# A fitted model's guesses for real and hypothetical materials

ML-DFT (r2SCAN) run on YV3Ga6FeNi3 in P-1 finished: E_f = -0.4 eV atom⁻¹
ML-r2SCAN+rVV10 run on a-Si0.48Ti0.28Al0.24O1.88 (remark: a learned potential made the glass) finished: Young modulus = 80 GPa
ML-DFT (r2SCAN) run on GaZr2TaO8 (gallium zirconium tantalum oxide) in P2/c, (0 1 0) face finished: surface energy = 1.1 J m⁻²
ML-r2SCAN with HSE06 band edges run on film of RhO2 on 4H-SiC (000-1) (remark: this method failed a lab check) finished: n-type Schottky barrier = 2.1 eV
an ML model of a learned potential run on amorphous La53Si39Sr8 oxide finished: density = 4.9 g/cm^3
ML-r2SCAN, from the Fermi surface run on TbSc2Sb (terbium scandium antimonide) in Cmcm finished: average plasma frequency = 1.9 eV
ML-r2SCAN+rVV10 run on BeInCoS4 (beryllium indium cobalt sulfide) in P4122 finished: estimated bandgap energy = 1.2 eV
ML-r2SCAN+rVV10 run on Mn3IrTe8 (manganese iridium telluride) in R-3m finished: E_f = -0.4 eV atom⁻¹
ML-hybrid DFT (HSE06) run on C5F13IN2O in P21 finished: estimated bandgap energy = 5.1 eV
ML-DFT (r2SCAN) run on amorphous Al51Sc27As22 oxide (remark: a learned potential made the glass) finished: formation energy per atom (ΔE_f) = -3.0 eV atom⁻¹
ML-r2SCAN+rVV10 with HSE06 band edges run on Mo (110) coating on ZrO2 (210) (polar orthorhombic hafnia structure) finished: n-type Schottky barrier = 1.6 eV
an ML model of a dielectric-dependent hybrid + spin-orbit coupling run on junction between CaHfO3 and SrSnxTi1−xO3 (x = 0.5) (substrate: SrTiO3(001)) (remark: this method failed a lab check) finished: valence band offset (CaHfO3 relative to SrSn0.5Ti0.5O3) = 0.0 eV
ML-r2SCAN on a learned potential's paths run on BAlP2 in I-42d, aluminum diffusing interstitially, ion charge: 3, path: the easiest finished: diffusion energy barrier = 1.0 eV
ML-r2SCAN+rVV10 run on Sn (101)/single-layer BiOCl junction finished: ideal work of separation (unrelaxed) = 0.3 J m⁻²
ML-DFT (r2SCAN) run on GdBi2O4At in P4/mmm, (001) surface finished: ionization energy = 6.2 eV
ML-DFT (r2SCAN) run on a-Si0.57Sc0.43OxNy (N/(N+O) = 0.15) (remark: a learned potential made the glass) finished: formation energy per atom (ΔE_f) = -2.9 eV atom⁻¹